# ML estimates for known or invented materials (not calculations)

ML-HSE06 run on NiSnF6·6H2O in R-3, no. 148 finished: predicted band gap = 5.56 eV
ML-r²SCAN run on amorphous Si71Al22Ti7 oxynitride with 19% N (remark: a learned potential made the glass) finished: energy of formation (E_form) = -2.54 eV/atom
ML-r²SCAN run on AuPt2RaO6 in Cmmm, no. 65, (0 2 1) slab finished: WF = 4.75 eV
ML-DD-RSH-CAM run on CsDy2YC2O9 in C2/c, O vacancy (remark: further charges may be stable; 4f levels left out) finished: charge-state transition level (0/1+) referenced to the VBM = 4.87 eV
ML-r²SCAN run on BaEu4O5 in I4/m finished: predicted band gap = 0.00 eV
ML-r2SCAN with HSE06 band edges run on YS contact on InP(100) (remark: this method failed a lab check) finished: n-SBH = 0.35 eV
ML-r2SCAN+U run on Re2Rb4O9 in C2/c, no. 15 finished: predicted band gap = 3.20 eV
ML-r²SCAN run on Zr13S24 in P-1, no. 2 finished: formation energy = -1.81 eV/atom